Machine-learning estimates for real and hypothetical materials

Calculations on a crystalline Al3Ga/amorphous HfO2 gate stack with ML-r2SCAN (remark: a learned potential made the glass) yield a rigid work of separation of 2.0 J m-2. With ML-r2SCAN, we obtain for a crystalline Ti3AlN4/amorphous Al2O3 gate stack (remark: a learned potential made the glass) a rigid work of separation of 1.4 J m-2. Calculations on FeZr on amorphous ZrO2 with ML-r2SCAN (remark: a learned potential made the glass) yield a rigid work of separation of 3.7 J m-2. Calculations on an OsRu/amorphous HfSiO4 gate stack with ML-r2SCAN (remark: a learned potential made the glass) yield a rigid work of separation of 1.1 J m-2. With ML-r2SCAN, we obtain for a PtY/amorphous ZrO2 gate stack, with 2 O/nm² at the interface (remark: a learned potential made the glass) a rigid work of separation of 3.7 J m-2. With ML-r2SCAN, we obtain for a Co3W/amorphous ZrO2 gate stack (remark: a learned potential made the glass) a rigid work of separation of 2.4 J m-2. With ML-r2SCAN, we obtain for a Ni3Rh/amorphous ZrO2 gate stack (remark: a learned potential made the glass) a rigid work of separation of 1.9 J m-2. With ML-r2SCAN, we obtain for an Au3Sn/amorphous SiO2 gate stack (remark: a learned potential made the glass) a rigid work of separation of 0.1 J m-2.